Predictions of a model fitted to DFT for possibly hypothetical materials (not simulated directly):

Formula  Space group  Method  Electron effective mass [m_0]
LiV3Cu3P9O36  Cc  ML-r²SCAN  5.8